Approximate values from a learned model for real and hypothetical materials (not first-principles results).

## amorphous Si65B17Al9Ta9 oxide
ML-r²SCAN with HSE06's shift results
remark: a learned potential made the glass; this method failed a lab check
estimated optical band gap (Tauc): 5.68 eV

## non-crystalline Si25.7Y8.2Al5.1O40.9N20.2
ML-r²SCAN with HSE06's shift results
remark: a learned potential made the glass; this method failed a lab check
estimated optical band gap (Tauc): 5.01 eV